ML estimates for possibly hypothetical materials

When β-Al0.25In0.5Ga1.25O3/β-Al0.25Ga1.75O3 on β-Al0.25Ga1.75O3(−201) is calculated with an ML model of a dielectric-dependent hybrid + SOC (remark: this method failed a lab check), the hole barrier from the first layer into the second is 0.40 eV.
When the (314) In4FTe3 surface (space group I4/mmm) is calculated with ML-RPBE, the adsorption energy of CO by RPBE is 0.00 eV.
We ran ML-r2SCAN+rVV10 on C20H34F2ZnO4P2S4 (space group P-1) and found that its hole mass is 13.8 m_e.
When MnNBr3 (space group C2/m) is calculated with ML-r2SCAN, the mean linear thermal expansion at 300 K is 27.6 ppm/K.
We ran ML-r2SCAN on the (001) Ti4MoCo5 surface (space group P4/mmm) and found that its work function is 3.89 eV.
When the GaP0.1875As0.8125/Al0.75In0.25P interface, strained to AlAs0.6875P0.3125 (001) is calculated with ML-HSE06 + SOC (remark: this method failed a lab check), the electron barrier from the first layer into the second is -0.23 eV.
When Ag2TeO2 (space group P1) is calculated with ML-r2SCAN+rVV10, the estimated band gap is 0.08 eV.
When LaDyO2Cl2 (space group P4mm) is calculated with ML-r2SCAN+rVV10, the bulk modulus is 87 GPa.